ML-r²SCAN and r²SCAN+rVV10 predicts that MgF2 (P-3m1) has a highest polar longitudinal frequency of 647 cm-1. ML-r²SCAN+U gives EuFe(BO3)2 (R-3) a universal anisotropy index of 1.36. ML-r²SCAN+rVV10 gives Sc2Tl2AgBi5 (R-3m) a resistivity times mean free path along worst axis of 36.9 ×10⁻¹⁶ Ω m². ML-r²SCAN predicts that F$_{6}$PtRh (P$\bar{1}$) has a gap slope with pressure of 10 meV/GPa. ML-r²SCAN with HSE06's shift predicts that amorphous Hf69La31 oxynitride with 28% N (remark: a learned potential made the glass; this method failed a lab check) has a refractive index at 633 nm of 2.273. ML-r²SCAN gives CdF$_{6}$MgNa$_{2}$ (P2$_{1}$3) a distance to the next conduction band of 2.20 eV. ML-r²SCAN+rVV10 and r²SCAN predicts that Se2Ca (P21) has a largest shear d of 4.3 pC/N. ML-r²SCAN+rVV10 predicts that As$_{2}$Mn$_{5}$Pd (Amm2) has a size of the spin polarisation at Fermi level of 1.4 %. ML-r²SCAN predicts that TaB3Si2 (P63/mmc) has an absorption of a small sphere in water (700 to 1350 nm) of 5.03 μm²/μm³. ML-r²SCAN+rVV10 predicts that AlSc$_{3}$Se$_{6}$ (Cmc2$_{1}$) has an electron mass (along c) of 1.55 m_e. ML-r²SCAN+U gives Co$_{2}$F$_{7}$Rb$_{2}$Tl (Imm2) a vibrational free energy (298 K) of -18 meV/atom. ML-r²SCAN gives Hf4ZnAu (P4/mmm) a permittivity at 633 nm (ε2) of 20.2. ML-r²SCAN gives Mg$_{8}$PdPt$_{3}$Sb$_{4}$ (P1) a Poisson ratio of 0.324. ML-r²SCAN+rVV10 shifted to the HSE06 gap predicts that Br$_{4}$CdLi$_{2}$ (Cmmm) has a refractive index at 589 nm of 1.93. ML-r²SCAN predicts that Ir$_{3}$Mg$_{3}$Pd$_{13}$Sc$_{9}$Zn$_{2}$ (P4mm) has a colour CIELAB (L*) of 76.0. ML-r²SCAN+rVV10 gives FeGeLa$_{3}$ (Pm$\bar{3}$m) an elastic constant (C12) of 33 GPa. ML-r²SCAN with HSE06 band edges gives P vacancy in Ag3Sn2Ge3P6 (I-43m) (remark: further charges may be stable) a transition level below conduction band (0/-1) of 0.45 eV. ML-r²SCAN predicts that Sc2N (I41/amd) has a highest phonon frequency of 542 cm-1. ML-r²SCAN predicts that BiIrO$_{6}$Ra$_{2}$ (C2/m) has a sunlight absorbed by an opaque piece of 78.0 %. ML-HSE06 gives Ge$_{4}$H$_{4}$I$_{2}$ (P$\bar{1}$) a predicted least direct gap of 1.91 eV. ML-r²SCAN shifted to the HSE06 gap predicts that Bi$_{2}$O$_{5}$Ti (Pnma) has a refractive index at 589 nm of 2.36. ML-r²SCAN predicts that Rh$_{2}$Zn$_{3}$ (Immm) has a permittivity at 633 nm (ε1) of -3.3. ML-r²SCAN+rVV10 predicts that Hf$_{0.85}$Y$_{0.08}$Al$_{0.07}$O$_{1.925}$ glass (remark: a learned potential made the glass) has a mean bond length of 2.109 Å. ML-r²SCAN+U predicts that Y10As4O25 (I-4) has a density of 5.40 g/cm³.